Properties predicted by machine learning for possibly hypothetical materials (not first-principles results).

* BaLu$_{2}$O$_{4}$ in Pnma: ML-r2SCAN meta-GGA elastic constant (C44) 71.7 GPa
* Pd$_{2}$CuGa$_{8}$ in P23: ML-r2SCAN meta-GGA elastic constant (C44) 34.4 GPa
* LaScCO in R3m: ML-r2SCAN meta-GGA elastic constant (C44) 65.7 GPa
* Ca$_{3}$ScMn$_{2}$Al$_{11}$Ni in P$\bar{3}$m1: ML-r2SCAN meta-GGA elastic constant (C44) 51.1 GPa